Estimated by a model fitted to DFT

With ML-estimated r²SCAN+rVV10, we obtain for Rh(111) on GeO2(101) (rutile structure) (remark: this method failed a lab check: a work of adhesion's change between two substrates) a reversible work per unit area to separate the interface into two free surfaces of 1.68 J/m^2. Calculations on Re(0001) on O-ended PdCoO2(0001) (delafossite structure) with ML-estimated r²SCAN+rVV10 (remark: this method has passed no lab check, and failed one on pairs that react) yield a reversible work per unit area to separate the interface into two free surfaces of 3.86 J/m^2. Calculations on a film of Ti₂AlC(0001) (P6₃/mmc) on BaCu₂S₂(100) (Pnma) with ML-estimated r²SCAN+rVV10 (remark: this method failed a lab check: work of separation) yield a work per unit area to separate the interface into two free surfaces of 3.65 J/m^2. Calculations on a film of Ge(111) (Fd3̄m) on BaO₂H₂(001) (P2₁/c) with ML-estimated r²SCAN+rVV10 yield a work per unit area to separate the interface into two free surfaces of 0.84 J/m^2. Calculations on P-3m1 Ti2O(0001) on P-6m2 GaSe(0001) with ML-estimated r²SCAN+rVV10 (remark: this method failed a lab check: work of separation) yield a work per unit area to separate the interface into two free surfaces of 1.51 J/m^2. Calculations on a film of PdSi(101) (Pnma) on Ag₂BaSnS₄(010) (I222) with ML-estimated r²SCAN+rVV10 (remark: this method failed a lab check: work of separation) yield a work per unit area to separate the interface into two free surfaces of 0.95 J/m^2. Calculations on a film of LaMg(100) (Pm3̄m) on TbMg(111) (Pm3̄m) with ML-estimated r²SCAN+rVV10 yield a work per unit area to separate the interface into two free surfaces of 1.6 J/m^2. With ML-estimated r²SCAN+rVV10, we obtain for a film of BaAg₅(112̄1) (P6/mmm) on ZnS(110) (F4̄3m) (remark: this method failed a lab check: work of separation) a work per unit area to separate the interface into two free surfaces of 0.9 J/m^2. Calculations on a film of Ag(111) (Fm3̄m) on WSe₂(0001) (P6₃/mmc) with ML-estimated r²SCAN+rVV10 (remark: this method failed a lab check: work of separation) yield a work per unit area to separate the interface into two free surfaces of 0.7 J/m^2. With ML-estimated r²SCAN+rVV10, we obtain for a film of Ag₃Sn(100) (Pmmn) on NbAs(101) (I4₁md) a work per unit area to separate the interface into two free surfaces of 1.93 J/m^2. Calculations on a film of Ta₂GaC(0001) (P6₃/mmc) on TbMg(110) (Pm3̄m) with ML-estimated r²SCAN+rVV10 yield a work per unit area to separate the interface into two free surfaces of 3.03 J/m^2. Calculations on a film of Fe₃Al(110) (Fm3̄m) on Li₂Te(111) (Fm3̄m) with ML-estimated r²SCAN+rVV10 (remark: this method failed a lab check: work of separation) yield a work per unit area to separate the interface into two free surfaces of 0.8 J/m^2. With ML-estimated r²SCAN+rVV10, we obtain for a film of FePt(100) (P4/mmm) on SrTl(100) (Pm3̄m) a work per unit area to separate the interface into two free surfaces of 2.61 J/m^2. With ML-estimated r²SCAN+rVV10, we obtain for a film of Nb₃Si(110) (P4₂/n) on MgTiO₃(101̄4) (R3̄) (remark: this method failed a lab check: work of separation) a work per unit area to separate the interface into two free surfaces of 2.19 J/m^2. Calculations on a film of TiAl₃(112) (I4/mmm) on SrCeN₂(101̄4) (R3̄m) with ML-estimated r²SCAN+rVV10 (remark: this method failed a lab check: work of separation) yield a work per unit area to separate the interface into two free surfaces of 1.77 J/m^2. With ML-estimated r²SCAN+rVV10, we obtain for a film of TaSe₃(101̄) (P2₁/m) on ZnCN₂(110) (I4̄2d) (remark: this method failed a lab check: work of separation) a work per unit area to separate the interface into two free surfaces of 0.27 J/m^2.